Approximate values from a learned model for materials that may not exist

SrNH (Pnna) by ML-DFT-HSE06 -> estimated energy band gap 3.09 eV
ErAl (Cmcm) by ML-DFT-r2SCAN -> intrinsic resistivity at 300 K 35.3 μΩ·cm
RaTe8Mo5As2 (R-3) by ML-r²SCAN+rVV10 -> estimated energy band gap 0.71 eV
Rh21Cu4In7Nb15 (Pnma) by ML-DFT-r2SCAN -> estimated energy band gap 0.00 eV
NiCu2SiS4 (Fmm2), Mg at the Cu position by ML-DFT-HSE06 (remark: further charges may be stable) -> ε(+/0) − Ev 1.18 eV
α-Ta(110)/orthorhombic Te2SO7(010) interface by ML-r²SCAN+rVV10 with HSE06 band edges (remark: this method failed a lab check) -> Schottky barrier to the conduction band 2.34 eV
interface of In0.5625Ga0.4375As with In0.1875Al0.625Ga0.1875As0.6875Sb0.3125 (substrate: AlAs0.8125Sb0.1875(001)) by ML-HSE06 + spin-orbit coupling (remark: this method failed a lab check) -> electron barrier from In0.5625Ga0.4375As into In0.1875Al0.625Ga0.1875As0.6875Sb0.3125 0.86 eV
NpK4F10 (Cm) by ML-r²SCAN+U -> E_form -3.15 eV per atom